Estimates only: a machine-learned model predicted what each named method would give, and no value below is a calculation or measurement. Some random noise has been added.

Evaluating the defect-defect binding energy for an empty Te lattice site in ZnTe (F-43m) after capturing a single Ti interstitial (remark: all defects neutral) with ML-estimated HSE06 gives about 1.93 eV.
Method: ML-estimated HSE06; property: binding energy (energy released when two neutral defects form a neutral pair); structure: As at a site normally held by O and an interstitial Au atom in adjacent positions in the bixbyite Y2O3 lattice; value: 1.6 eV.
In the ML-estimated HSE06 description of one vanadium atom in place of a host Ge atom in the first coordination shell of Nb at an interstitial site in quartz-type GeO2, the association energy (energy released on pairing, with all species neutral) is 1.6 eV.
For reference, the ML-estimated HSE06 binding energy (neutral pair relative to its separate neutral parts, positive if bound) for the 1NN complex of the P_C substitutional defect with Se occupying one C site in C (Fd-3m) is 0.6 eV.
In ML-estimated HSE06, the binding energy (cost of moving the two defects far apart, all species neutral) associated with interstitial C as a nearest neighbour of the Ba-on-B substitution in zinc-blende BAs is about 1.1 eV.
Question: For an extra vanadium atom between lattice sites adjacent to the Au_i defect in Ga2O3, what is the pair dissociation energy (energy needed to split the neutral pair into isolated neutral defects) in ML-estimated HSE06? Answer: 0.4 eV.
Result for the nearest-neighbour pair of Sr on the B sublattice and a single Mn atom replacing B in bulk hexagonal BN, ML-estimated HSE06 level, binding energy (drop in energy from two distant neutral defects to one neutral pair): 1.36 eV.
For reference, the ML-estimated HSE06 neutral-pair binding energy (positive when the pair is more stable than its separate neutral parts) for one Ca atom in place of a host Zn atom in the first coordination shell of As substituting for S in zinc-blende ZnS is 0.5 eV.
ML-estimated HSE06 neutral complex binding energy for the nearest-neighbour pair of the Ti_i defect and Bi substituting for Hf in monoclinic HfO2: 2.4 eV.
ML-estimated HSE06 predicts the pair dissociation energy (energy needed to split the neutral pair into isolated neutral defects) for one Mo atom in an interstitial position and a single Mn interstitial side by side in CdTe to be 3.9 eV.
For the Ru-on-Zn substitution and S substituting for O on neighbouring sites in ZnO, the binding energy (cost of moving the two defects far apart, all species neutral) at the ML-estimated HSE06 level of theory is 0.6 eV.
As for a single Ti interstitial next to the B_i defect in Si2N2O (remark: all defects neutral), the pair binding energy with ML-estimated HSE06 comes out at about 3.3 eV.
Checked the ML-estimated HSE06 pairwise binding energy for the N adatom as a nearest neighbour of substitutional C on the S site in monolayer WS2 (remark: all defects neutral) and got 2.29 eV.
